Machine-learning estimates, not calculations

At the ML-estimated HSE06 level, As substituting for Si and W at a site normally held by Si side by side in zinc-blende SiGe [F-43m] (an ordered alloy) (remark: shallow levels aren't counted) shows a +1/0 charge-state transition energy above the VBM of 0.85 eV.

At the surrogate HSE06 level, Ge at a C site beside Be on the Si site in 4H-SiC (remark: shallow levels aren't counted) shows a (-1/-2) level measured from the valence band maximum of 2.05 eV.

According to ML-estimated HSE06, the nearest-neighbour pair of the Ti_Cd substitutional defect and Mo occupying one Cd site in zinc-blende CdTe (remark: shallow levels aren't counted) has a transition level above valence band (+3/+2) of 0.2 eV.

At the surrogate HSE06 level, Ge at a site normally held by Zn as a nearest neighbour of substitutional S on the O site in wurtzite ZnO [P63mc] (remark: shallow levels aren't counted) shows a +2/+1 level, VBM-referenced of 2.24 eV.